Machine-learning estimates, not calculations

Formula & Symmetry & System & Method & Result \\
\hline
C & Fd-3m & Au on C's site next to interstitial N & ML-HSE06 hybrid DFT & E$_b$ for Au$_{C}$′ + N$_{i}$′ ⇌ (Au$_{C}$-N$_{i}$)′′ (energy cost of separating the pair) 2.34 eV \\
wurtzite ZnO & - & Cu in an interstitial position next to a F substitutional on O & ML-HSE06 hybrid DFT & E$_b$ for neutral pair from neutral constituents (energy cost of separating the pair) -0.36 eV \\
4H-SiC & P63mc & Ge on Si's site next to S on Si's site & surrogate HSE06 hybrid DFT & E$_b$ for Ge$_{Si}^{×}$ + S$_{Si}^{••}$ ⇌ (Ge$_{Si}$-S$_{Si}$)$^{••}$ (energy cost of separating the pair) 0 eV \\
wurtzite BeO & P63mc & Si on Be's site next to interstitial H & ML-estimated HSE06 hybrid DFT & E$_b$ for Si$_{Be}^{••}$ + H$_{i}$′ ⇌ (Si$_{Be}$-H$_{i}$)$^{•}$ (energy cost of separating the pair) 2.91 eV \\
β-Ga2O3 & C2/m & Sr on Ga's site next to a vacancy of O & estimated HSE06 hybrid DFT & E$_b$ for Sr$_{Ga}$′ + Va$_{O}^{••}$ ⇌ (Sr$_{Ga}$-Va$_{O}$)$^{•}$ (energy cost of separating the pair) 1.77 eV \\
InGaZnO4 & P2/m & Hf on In's site next to Te on O's site, an ordered alloy & ML-HSE06 hybrid DFT & E$_b$ for Hf$_{In}^{•}$ + Te$_{O}^{×}$ ⇌ (Hf$_{In}$-Te$_{O}$)$^{•}$ (energy cost of separating the pair) 0.05 eV \\
o-HfO$_2$ & Pca2$_1$ & Li in an interstitial position next to a K substitutional on Hf & ML-estimated HSE06 hybrid DFT & E$_b$ for neutral pair from neutral constituents (energy cost of separating the pair) 5.16 eV \\
MgO & Fm-3m & Re substitutional on Mg next to a Na substitutional on Mg & ML-estimated HSE06 hybrid DFT & E$_b$ for Na$_{Mg}$′ + Re$_{Mg}^{•••}$ ⇌ (Na$_{Mg}$-Re$_{Mg}$)$^{••}$ (energy cost of separating the pair) 1.24 eV \\
diamond-cubic Ge & Fd-3m & O in an interstitial position next to substitutional Zn & estimated HSE06 hybrid DFT & E$_b$ for Zn$_{Ge}$′′ + O$_{i}^{×}$ ⇌ (Zn$_{Ge}$-O$_{i}$)′′ (energy cost of separating the pair) 0.03 eV \\
ordered Hf$_{0.5}$Zr$_{0.5}$O$_2$ & Pc & Cu in an interstitial position next to a Mg substitutional on Zr, chemically ordered alloy & ML-predicted HSE06 hybrid DFT & E$_b$ for neutral pair from neutral constituents (energy cost of separating the pair) 6.66 eV \\
molybdenite (MoS$_2$) & P6$_3$/mmc & H in an interstitial position next to a Ca substitutional on Mo & ML-estimated HSE06 hybrid DFT & E$_b$ for Ca$_{Mo}$′′ + H$_{i}^{•}$ ⇌ (Ca$_{Mo}$-H$_{i}$)′ (energy cost of separating the pair) 1.4 eV \\
α-Al2O3 & R-3c & Nb on Al's site next to Zn on Al's site & ML-HSE06 hybrid DFT & E$_b$ for p-type limit, E$_F$ = E$_v$ (energy cost of separating the pair) -0.34 eV \\
α-quartz SiO$_2$ & P3$_2$21 & K in an interstitial position next to a P substitutional on Si & estimated HSE06 hybrid DFT & E$_b$ for neutral pair from neutral constituents (energy cost of separating the pair) 3.98 eV \\
Si-I & - & vanadium in an interstitial position next to Cu in an interstitial position & surrogate HSE06 hybrid DFT & E$_b$ for Cu$_{i}^{•}$ + vanadium$_{i}^{•}$ ⇌ (Cu$_{i}$-vanadium$_{i}$)$^{••}$ (energy cost of separating the pair) 0.09 eV \\
α-GaN & - & vacant Ga site next to an I substitutional on N & ML-HSE06 hybrid DFT & E$_b$ for I$_{N}^{••}$ + Va$_{Ga}$′′′ ⇌ (I$_{N}$-Va$_{Ga}$)′ (energy cost of separating the pair) 5.12 eV \\
baddeleyite (ZrO$_2$) & - & Ba substitutional on Zr next to an As substitutional on Zr & estimated HSE06 hybrid DFT & E$_b$ for neutral pair from neutral constituents (energy cost of separating the pair) 2.93 eV \\